Estimates for ideal, clean interfaces

| compound | functional | work of separation [J m-2] |
|---|---|---|
| Bi2OS2 (001) (P4/nmm) on Sb2S3 (101) (Pnma) | ML-r2SCAN+rVV10 | 0.28 |
| Pt2Si (101) (I4/mmm) on La2BiO2 (101) (I4/mmm) | ML-r2SCAN+rVV10 | 1.54 |
| Hf5Al3N (10-10) (P63/mcm) on Co2AlSi2 (01-11) (P-3m1) | ML-r2SCAN+rVV10 | 3.18 |
| Sr2Ru3O10 (10-1) (C2/m) on V3Sb (100) (Pm-3n) | ML-r2SCAN+rVV10 | 4.97 |